Note: every value here is a machine-learned estimate of the named method's result; none was calculated or measured. Some random noise has been added.

ML-r2SCAN puts the segregation energy (minimum dopant energy over interface sites minus its energy within the semiconductor) for Ti at an interstitial site at the junction of amorphous Zn0.7Zr0.3O1.3 and Si(001) (remark: an idealized interface; a learned potential made the glass) at about -1.0 eV.
The ML-HSE06 data give the stepwise interstitial binding energy for the complex formed when a single Zn interstitial joins the Zn2V complex in Si (Fd-3m) (remark: all defects neutral) as about 3.6 eV.
The ML-r2SCAN number for the work of separation of Ca(111) in contact with Al-ended 211 MAX-type V2AlC(0001) across an interface containing 6.4 atoms/nm² of O (remark: not checked against measurements) is 0.9 J/m².
The defect-pair binding energy (all species neutral, positive for attraction) for the Sn-on-Ge substitution and substitutional N on the O site in adjacent positions in the GeO2 (P42/mnm) lattice, according to ML-HSE06, is -0.03 eV.
Going by ML-HSE06, the pairing energy (isolated neutral defects minus neutral pair, positive if bound) for the first-neighbour pair formed by the Cd-on-Zn substitution and interstitial Cl in ZnO should be 0.83 eV.
With the ML-r2SCAN functional, the dopant segregation energy (positive if the dopant prefers the semiconductor interior to every interface site) for interstitial S at the ErSi/Ge(001) interface (remark: an idealized interface) works out to -2.86 eV.
Density functional theory with ML-r2SCAN puts the segregation energy (final minus initial energy as the dopant leaves the semiconductor interior for the best interface site) for the Sb_Ge substitutional defect at the interface between YSb (rock salt) and Ge(001) (remark: an idealized interface) at -1.5 eV.
We consider the first-neighbour pair formed by Mn on the W sublattice and C occupying one S site in monolayer WS2 (remark: all defects neutral), for which the ML-HSE06 defect-defect binding energy is about 1.58 eV.
